Estimates for ideal, clean interfaces

## film of Ag(110) (Fm-3m) on CaNb2O6(100) (Pbcn)
ML-estimated r2SCAN+rVV10 results
remark: this method failed a lab check: work of separation
work of separation: 0.51 J/m²